Surrogate-model predictions

- Pnnm PtGe2(010) on I4/m Ba2CaWO6(110): surrogate r²SCAN+rVV10 (remark: this method failed a lab check: work of separation) work of separation per unit area 1.39 J m⁻²
- L12 NbRh<sub>3</sub>(111) on top of rhombohedral In<sub>6</sub>WO<sub>12</sub>(0001): surrogate r²SCAN+rVV10 (remark: this method failed a lab check: work of separation) work of separation per unit area 1.93 J m⁻²
- R-3m KLaTe2(01-12) on P-3m1 HfS2(0001): surrogate r²SCAN+rVV10 work of separation per unit area 0.15 J m⁻²
- hexagonal NbAu<sub>2</sub>(11-20) on top of orthorhombic YF<sub>3</sub>(101): surrogate r²SCAN+rVV10 (remark: this method failed a lab check: work of separation) work of separation per unit area 0.78 J m⁻²